# Machine-learning estimates for real and hypothetical materials (not calculations)

At the ML-r2SCAN meta-GGA level, intermetallic HfTiTaPd in No. 99 shows a compression modulus of 155 GPa. At the ML-r²SCAN+rVV10 level, BiOBr monolayer contacted by Ga(010) shows a rigid work of separation of 0.23 J/m2. According to ML-r²SCAN+rVV10 with HSE06 band edges, α-In2Se3 monolayer (tetrahedral In down) contacted by Rh(110) (remark: this method failed a lab check) has a Schottky barrier to the conduction band of 0.28 eV. At the ML-r2SCAN meta-GGA level, Ba2AgF6 (barium silver fluoride) in No. 64 shows an estimated bandgap of 1.07 eV. At the ML-r2SCAN meta-GGA level, Hf3Bi/amorphous Al2O3, with 4.5 interfacial O atoms per nm² (remark: a learned potential made the glass; this method failed a lab check) shows a gate electrode EWF of 3.70 eV. According to ML-HSE06 hybrid DFT, Ir(Zn) in KZnP (potassium zinc phosphide) in No. 129 (remark: further charges may be stable) has a (-1/0) defect level above the top of the valence band of 1.11 eV. According to ML-r²SCAN+rVV10 with HSE06 band edges, Fm-3m ZrO2(111) with a P4/mmm CuAu(001) overlayer (remark: this method failed a lab check) has a Schottky barrier to the conduction band of 1.02 eV. According to ML-r2SCAN meta-GGA, Ba3CeHf2O9 (barium cerium hafnium oxide) in No. 164 has a hole effective mass m_h* of 1.88 m_0.